Rough figures, taken from calculations and perturbed at random

- monoclinic HfO2, Lu replacing a Hf atom next to a Si atom occupying a Hf site: approximate HSE06 binding energy in the neutral charge state 0.81 eV